Cs2Cu6P5 (I4/mmm) was studied in ML-DFT-r2SCAN, where its estimated band-gap energy equals 0.00 eV. Mg$_2$Ni$_3$O$_8$ (R$\bar{3}$m) was studied in ML-r2SCAN+U, where its m$_h$ equals 3.4 m_0.